Ti2YIr (P21/m)
functional: ML-DFT (r2SCAN)
imaginary part of the dielectric constant due to interband transitions at 1.25 eV: 29

SrRh2Ga2 intermetallic (P4/nmm)
functional: ML-DFT (r2SCAN)
imaginary part of the dielectric constant due to interband transitions at 1.25 eV: 32

MgTaGa13Cu2 intermetallic (P-6m2)
functional: ML-DFT (r2SCAN)
imaginary part of the dielectric constant due to interband transitions at 1.25 eV: 69

CaHo3Cu3Sn2 (I-43m)
functional: ML-DFT (r2SCAN)
imaginary part of the dielectric constant due to interband transitions at 1.25 eV: 24

IrPd5 intermetallic (C2/m)
functional: ML-DFT (r2SCAN)
imaginary part of the dielectric constant due to interband transitions at 1.25 eV: 45

In2BSr2 (C2/m)
functional: ML-DFT (r2SCAN)
imaginary part of the dielectric constant due to interband transitions at 1.25 eV: 17

Ca3PdAl3 intermetallic (C2/m)
functional: ML-DFT (r2SCAN)
imaginary part of the dielectric constant due to interband transitions at 1.25 eV: 23

CaAg2Sn (P63/mmc)
functional: ML-DFT (r2SCAN)
imaginary part of the dielectric constant due to interband transitions at 1.25 eV: 16

Y2TaRh intermetallic (P4/mmm)
functional: ML-DFT (r2SCAN)
imaginary part of the dielectric constant due to interband transitions at 1.25 eV: 32

YScPd4Ir2 (R-3m)
functional: ML-DFT (r2SCAN)
imaginary part of the dielectric constant due to interband transitions at 1.25 eV: 30

Ca2Ir2PdSc3Zn (Amm2)
functional: ML-DFT (r2SCAN)
imaginary part of the dielectric constant due to interband transitions at 1.25 eV: 30

BaGePPt2 (P-62m)
functional: ML-DFT (r2SCAN)
imaginary part of the dielectric constant due to interband transitions at 1.25 eV: 20

Y5Ir4Zn (P4/mmm)
functional: ML-DFT (r2SCAN)
imaginary part of the dielectric constant due to interband transitions at 1.25 eV: 32

Nb2Co3Ir3 intermetallic (P-3m1)
functional: ML-DFT (r2SCAN)
imaginary part of the dielectric constant due to interband transitions at 1.25 eV: 37

SrRh8Zn4 intermetallic (I4/mmm)
functional: ML-DFT (r2SCAN)
imaginary part of the dielectric constant due to interband transitions at 1.25 eV: 45

CuAu6Al2 (Fmmm)
functional: ML-DFT (r2SCAN)
imaginary part of the dielectric constant due to interband transitions at 1.25 eV: 18

CN2Nb4Re3V2 (Cmcm)
functional: ML-DFT (r2SCAN)
imaginary part of the dielectric constant due to interband transitions at 1.25 eV: 36

holmium copper nitride HoCu2N3 (P6/mmm)
functional: ML-DFT (r2SCAN)
imaginary part of the dielectric constant due to interband transitions at 1.25 eV: 12

Zr4MnY (I422)
functional: ML-DFT (r2SCAN)
imaginary part of the dielectric constant due to interband transitions at 1.25 eV: 36

AgAl2 intermetallic (Fm-3m)
functional: ML-DFT (r2SCAN)
imaginary part of the dielectric constant due to interband transitions at 1.25 eV: 3.6

Sr2YO3 (Immm)
functional: ML-DFT (r2SCAN)
imaginary part of the dielectric constant due to interband transitions at 1.25 eV: 0.7

Hf5NiRu5SbTi (P-1)
functional: ML-DFT (r2SCAN)
imaginary part of the dielectric constant due to interband transitions at 1.25 eV: 28

Hf4Zn7Al6 intermetallic (Im-3m)
functional: ML-DFT (r2SCAN)
imaginary part of the dielectric constant due to interband transitions at 1.25 eV: 38

yttrium titanium oxide YTiO (P4/nmm)
functional: ML-DFT (r2SCAN)
imaginary part of the dielectric constant due to interband transitions at 1.25 eV: 18

La2ScPd9 intermetallic (P4/mmm)
functional: ML-DFT (r2SCAN)
imaginary part of the dielectric constant due to interband transitions at 1.25 eV: 3.1

YIn2Au3 intermetallic (Ia-3d)
functional: ML-DFT (r2SCAN)
imaginary part of the dielectric constant due to interband transitions at 1.25 eV: 42

SrRhPtSn2 intermetallic (Pmna)
functional: ML-DFT (r2SCAN)
imaginary part of the dielectric constant due to interband transitions at 1.25 eV: 26

Sm2CuB2Rh12S5 (P2/m)
functional: ML-DFT (r2SCAN)
imaginary part of the dielectric constant due to interband transitions at 1.25 eV: 30

PtNiIn2 (Fm-3m)
functional: ML-DFT (r2SCAN)
imaginary part of the dielectric constant due to interband transitions at 1.25 eV: 5.4

Au2Fe3Mg3SbSn (P-3m1)
functional: ML-DFT (r2SCAN)
imaginary part of the dielectric constant due to interband transitions at 1.25 eV: 31

Sc3Zr2Pd2 (C2/m)
functional: ML-DFT (r2SCAN)
imaginary part of the dielectric constant due to interband transitions at 1.25 eV: 32

MgMnCo2 intermetallic (P4/mmm)
functional: ML-DFT (r2SCAN)
imaginary part of the dielectric constant due to interband transitions at 1.25 eV: 25